Estimates, from a fitted model

ML-estimated energy of formation [eV per atom]:
Ce4S3 = -1.97
Ga₆Mn₇ = -0.19
TlBrO4 = -0.24
TlIO₂F₂ = -1.11
ordered CuBr₁.₂Cl₀.₈ = -0.58
Ga₂CaSbNO₈ = -1.93
PbBTi = -0.48
HfBaF₆ = -4.14
Mn2ZnO8 = -1.17
Ti₀.₉₈Zr₀.₀₂N₀.₉₈ = -1.78
CdRb₂I₄ = -1.32
Ag₁₀Zr₇ = -0.12
V₃Te₂ = -0.40
AgSn = -0.01
GaFeNi₂ = -0.26
Zn4Te = -0.20
Ca₀.₄Pr₀.₆MnO₃ = -2.81
K2CaO2 = -2.08
tetragonal Cr₅F (No. 123) = -0.46
TbTe₀.₅IO₀.₅ = -2.31
ScI₃ = -1.40
Pd₃Re = 0.00
HoN9S6 = 0.24
Al₅Sr = -0.21
V₃Hf = -0.06
LaDy₂SbO₇ = -3.29
RhOF (R-3m) = -1.28
ReTiRbP₂O₁₁ = -2.44
KCl2 = -1.49
Pt5Bi3 = -0.18
SnCuCl₆ = -0.95
Sr6LiZnCd3N7 = -0.56